* Co (0001)/TaC (110) (rock salt type) stack: ML-r2SCAN+rVV10 (remark: this method failed a lab check) work of separation 4.48 J/m²
* Os (0001)/LaInO3 (010) (orthorhombic perovskite type) stack: ML-r2SCAN+rVV10 (remark: this method failed a lab check) work of separation 2.38 J/m²
* AgMg (110)/ZrSiO4 (100) (zircon type) stack: ML-r2SCAN+rVV10 (remark: this method failed a lab check) work of separation 0.98 J/m²
* Fe (110)/IrO2 (100) (rutile type) stack: ML-r2SCAN+rVV10 (remark: this method failed a lab check) work of separation 4.12 J/m²
* CuZn(110) on PtSi(011) (MnP structure): ML-r2SCAN+rVV10 (remark: this method failed a lab check) work of separation 2.43 J/m²
* Tl(0001) on KCl(110) (rock salt structure): ML-r2SCAN+rVV10 (remark: this method failed a lab check) work of separation 0.26 J/m²
* Os (0001)/GeO2 (0001) (quartz structure) stack: ML-r2SCAN+rVV10 (remark: this method failed a lab check) work of separation 0.49 J/m²
* Os (0001)/TiO2 (100) (rutile structure) stack: ML-r2SCAN+rVV10 (remark: this method failed a lab check) work of separation 1.19 J/m²
* Al3Sc(111) on Hf-ended SrHfO3(010) (orthorhombic perovskite structure): ML-r2SCAN+rVV10 (remark: this method failed a lab check) work of separation 1.25 J/m²
* Cr (110)/LaScO3 (100) (orthorhombic perovskite type) stack: ML-r2SCAN+rVV10 (remark: this method failed a lab check) work of separation 2.07 J/m²
* Ag (001)/VSi-terminated V3Si (001) (A15 type) stack: ML-r2SCAN+rVV10 (remark: this method failed a lab check) work of separation 2.60 J/m²
* Al3Sc (111)/W2C (101) (ζ-Fe2N type) stack: ML-r2SCAN+rVV10 (remark: this method failed a lab check) work of separation 3.47 J/m²
* Cu3Au(111) on V2O5(001) (shcherbinaite structure): ML-r2SCAN+rVV10 (remark: this method failed a lab check) work of separation 0.89 J/m²
* CuPd (110)/BaO-terminated BaSnO3 (001) (cubic perovskite type) stack: ML-r2SCAN+rVV10 (remark: this method failed a lab check) work of separation 0.86 J/m²
* Zn (0001)/Zr-terminated SrZrO3 (101) (orthorhombic perovskite type) stack: ML-r2SCAN+rVV10 (remark: this method failed a lab check) work of separation 0.82 J/m²
* Ca (001)/NaTaO3 (010) (orthorhombic perovskite type) stack: ML-r2SCAN+rVV10 (remark: this method failed a lab check) work of separation 1.17 J/m²
* Cr(110) on Si-ended CoSi(111) (FeSi structure): ML-r2SCAN+rVV10 (remark: this method failed a lab check) work of separation 4.11 J/m²
* Cu3Au (111)/CaWO4 (001) (scheelite type) stack: ML-r2SCAN+rVV10 (remark: this method failed a lab check) work of separation 0.49 J/m²
* Co(0001) on CoSi(110) (FeSi structure): ML-r2SCAN+rVV10 (remark: this method failed a lab check) work of separation 3.74 J/m²
* Mo(110) on TaN(11−20) (ε-TaN structure): ML-r2SCAN+rVV10 (remark: this method failed a lab check) work of separation 3.61 J/m²
* Al(001) on Mo2N(001) (anti-anatase structure): ML-r2SCAN+rVV10 (remark: this method failed a lab check) work of separation 2.88 J/m²
* W (110)/SiC (11−20) (4H structure) stack: ML-r2SCAN+rVV10 (remark: this method failed a lab check) work of separation 4.03 J/m²
* Os (0001)/Pd2Si (0001) (Fe2P type) stack: ML-r2SCAN+rVV10 (remark: this method failed a lab check) work of separation 3.67 J/m²
* Sn(100) on Mo2C(101) (ζ-Fe2N structure): ML-r2SCAN+rVV10 (remark: this method failed a lab check) work of separation 2.52 J/m²